Calculated results with some random noise added

When As on Si's site next to interstitial O in 4H-SiC (P63mc) is calculated with approximate HSE06, the (-/+) level relative to the valence band maximum is 2.25 eV.

When C on B's site next to C on B's site in BN (F-43m) is calculated with approximate HSE06, the (0/+) level relative to the valence band maximum is 3.83 eV.

When Nb on Hf's site next to Si on Hf's site in monoclinic HfO2 (P21/c) is calculated with approximate HSE06, the (-/0) level relative to the valence band maximum is 4.19 eV.

When Ca incorporated on the Al sublattice neighboring La incorporated on the Al sublattice (CaAl–LaAl) in corundum (aluminium oxide) is calculated with approximate HSE06 (remark: the host may rearrange around Ca_Al–La_Al(+1)), the (0/+) level relative to the valence band maximum is 1.16 eV.

We ran approximate HSE06 on C on As's site next to Ga on As's site in zinc-blende GaAs (F-43m) and found that its (0/+) level relative to the valence band maximum is 0.09 eV.

We ran approximate HSE06 on B incorporated on the Be sublattice neighboring Li incorporated on the Be sublattice (BBe–LiBe) in α-beryllia (remark: some electrons of B_Be–Li_Be(-4) may be the host's own; B_Be–Li_Be(-4) may not be converged; B_Be–Li_Be(-6) can rearrange into a lower defect; some electrons of B_Be–Li_Be(-6) may be the host's own; B_Be–Li_Be(-6) may not be converged) and found that its (6-/4-) level relative to the valence band maximum is 9.38 eV.

We ran approximate HSE06 on a vacancy of In next to a vacancy of P in zinc-blende InP (F-43m) and found that its (0/+) level relative to the valence band maximum is -0.08 eV.

When S incorporated on the N sublattice neighboring the N self-interstitial (S_N–N_i) in 2H-aluminum nitride is calculated with approximate HSE06 (remark: the host may rearrange around S_N–N_i(-2)), the (2-/0) level relative to the valence band maximum is 4.78 eV.